Calculated results with some random noise added

When In on Hf's site next to Sn on Hf's site in baddeleyite-type HfO2 is calculated with approximate HSE06 (remark: the host may rearrange around In_Hf–Sn_Hf(+1)), the ε(+1/0) referenced to the valence band edge is 0.39 eV. We ran approximate HSE06 on the B_C-V_C pair in 3C-SiC (space group F-43m) and found that its binding energy when E_F lies at the conduction band's bottom is 0.9 eV. When the V_O defect and Ge substituting for Al on neighbouring sites in alpha-Al2O3 is calculated with approximate HSE06 (remark: Ge_Al–v_O can rearrange into a lower defect), the ε(0/-1) − E_V is 6.4 eV. When the 1NN complex of the H_i defect with a vacancy on the N sublattice in wurtzite AlN is calculated with approximate HSE06 (remark: at or just beyond a band edge in HSE06), the -2/-3 thermodynamic level below the CBM is -0.7 eV.